Rough figures, taken from calculations and perturbed at random

* monoclinic HfO2 (P21/c), Al on Hf's site next to Ba on Hf's site: approximate DFT-HSE06 (remark: the host may rearrange around Al_Hf–Ba_Hf(0); the host may rearrange around Ba_Hf(0)) binding energy of the complex (positive = bound) for neutral pair from neutral constituents 1.76 eV
* monoclinic ZrO2 (P21/c), C on O's site next to Si on Zr's site: approximate DFT-HSE06 binding energy of the complex (positive = bound) for neutral pair from neutral constituents 1.99 eV